Machine-learning estimates, not calculations

Compound	Method	Separation work [J/m2]
Ta2AlC (0001) (P63/mmc) with a CoSn2 (100) (I4/mcm) overlayer	ML-predicted r2SCAN+rVV10	3.01
Nb21S8 (110) (I4/m) with a Ta (110) (Im-3m) overlayer	ML-predicted r2SCAN+rVV10	4.29
VIr3 (110) (Pm-3m) with a Mo2GaC (10-10) (P63/mmc) overlayer	ML-predicted r2SCAN+rVV10	3.26
Ni3C (01-12) (R-3c) with a Hf2Ge (211) (I4/mcm) overlayer	ML-predicted r2SCAN+rVV10	4.21